Neural-network predictions for materials that may not exist

With ML-r2SCAN+rVV10, we obtain for amorphous B53Fe26Ba21 oxide (remark: a learned potential made the glass) a density ρ of 3.9 g/cc.
Calculations on Ag(111) on Ca-ended CaTiO3(010) (orthorhombic perovskite structure) with ML-r2SCAN+rVV10 (remark: this method failed a lab check) yield an ideal work of separation of 0.7 J/m².
With ML-r²SCAN, we obtain for YLaSeO6 (P1) an elastic shear modulus of 50 GPa.
Calculations on amorphous Si31Mg30Al28B11 oxide with ML-r2SCAN+rVV10 (remark: a learned potential made the glass) yield a Young's modulus (Y) of 95 GPa.